Machine-learning estimates, not calculations

| Compound | Theory | Remark | Work of separation [J/m²] |
|---|---|---|---|
| R$\bar{3}$m NaHF$_{2}$(01$\bar{1}$2) grown on Pbca HfO$_{2}$(001) | ML-predicted r2SCAN+rVV10 | - | 1.4 |
| P4$_{2}$/mnm ZnF$_{2}$(110) grown on I4/mmm Ca$_{4}$As$_{2}$O(001) | ML-predicted r2SCAN+rVV10 | - | 1 |
| Cmcm InI(010) grown on P2$_{1}$2$_{1}$2$_{1}$ ZnO$_{2}$H$_{2}$(001) | ML-predicted r2SCAN+rVV10 | - | 0.6 |
| P63/mmc Os(0001) on P4/mmm TiAl(110) | ML-predicted r2SCAN+rVV10 | - | 4.8 |
| Pnma ZrPtGe(001) on Im-3m V(110) | ML-predicted r2SCAN+rVV10 | - | 4.5 |
| P6$_{3}$/mmc Hf(10$\bar{1}$1) grown on C2/c LaNbO$_{4}$(010) | ML-predicted r2SCAN+rVV10 | this method failed a lab check: work of separation | 1.9 |
| Pn$\bar{3}$m SiC$_{2}$N$_{4}$(110) grown on Fm$\bar{3}$m PbTe(110) | ML-predicted r2SCAN+rVV10 | - | 0.4 |
| Im$\bar{3}$m Li(110) grown on Fd$\bar{3}$m LuIr$_{2}$(111) | ML-predicted r2SCAN+rVV10 | - | 2.8 |
| I4$_{1}$/amd WB(001) grown on Fm$\bar{3}$m PbS(100) | ML-predicted r2SCAN+rVV10 | this method failed a lab check: work of separation | 1.2 |
| Pt(111) on a ZrO$_{2}$(110) (polar orthorhombic hafnia structure) substrate | ML-predicted r2SCAN+rVV10 | this method failed a lab check: a work of adhesion's change between two substrates | 1.6 |
| P63/mmc Zr(10-10) on Pm-3m AuZn(110) | ML-predicted r2SCAN+rVV10 | - | 3.2 |
| P$\bar{3}$m1 Ag$_{2}$F(10$\bar{1}$0) grown on P4/mmm Ba$_{2}$Nb$_{5}$O$_{9}$(001) | ML-predicted r2SCAN+rVV10 | - | 2 |
| I4/mcm Hf$_{2}$Si(211) grown on I4/mmm ZrH$_{2}$(101) | ML-predicted r2SCAN+rVV10 | - | 2.7 |
| TiAl(101) on a Ta$_{2}$O$_{5}$(110) (B-type pentoxide type) substrate | ML-predicted r2SCAN+rVV10 | this method failed a lab check: a work of adhesion's change between two substrates | 1.6 |
| Sc(0001) on a ZrC(001) (rock salt type) substrate | ML-predicted r2SCAN+rVV10 | this method has passed no lab check, and failed one on pairs that react | 2.9 |
| Fd$\bar{3}$m HfW$_{2}$(100) grown on Fd$\bar{3}$m Bi$_{2}$Ir$_{2}$O$_{7}$(100) | ML-predicted r2SCAN+rVV10 | - | 5.9 |